Estimates from a network trained on simulations for known or invented materials (not first-principles results).

At the ML-DD-RSH-CAM level, a vacant Ba site (Va$_{Ba}$) in orthorhombic Ga$_{4}$Ba$_{5}$Te$_{4}$S$_{7}$ [No. 44] (remark: further charges may be stable) shows an E(0/−1) - E$_{VBM}$ of 0.60 eV. At the ML-r2SCAN level, the Ti$_{5}$Si$_{3}$/Ga$_{2}$AsSb(110) contact shows an interfacial energy σ of 0.82 J m⁻². According to ML-HSE06 + SOC, the In$_{0.3125}$Al$_{0.6875}$As$_{0.375}$P$_{0.625}$–Al$_{0.9375}$In$_{0.0625}$P heterointerface, (001) orientation, at the in-plane lattice constant of GaAs (remark: this method failed a lab check) has a valence band offset E$_{v}$(In$_{0.3125}$Al$_{0.6875}$As$_{0.375}$P$_{0.625}$) − E$_{v}$(In$_{0.0625}$Al$_{0.9375}$P) of 0.25 eV. At the ML-r2SCAN level, a film of crystalline Ir$_{3}$Ru on HfO$_{2}$, interfacial oxygen 7 nm⁻² (remark: a learned potential made the glass) shows an unrelaxed work of adhesion of 1.63 J m⁻².